Surrogate-model predictions

ML-estimated r2SCAN+rVV10 run on hexagonal Ru7B3(10-10) on tetragonal Y2BiO2(101) finished: work of separation (WoS) = 2.17 J/m^2
ML-estimated r2SCAN+rVV10 run on monoclinic Pt5Se4(001) on orthorhombic silver copper sulfide (110) (remark: this method failed a lab check: work of separation) finished: work of separation (WoS) = 0.76 J/m^2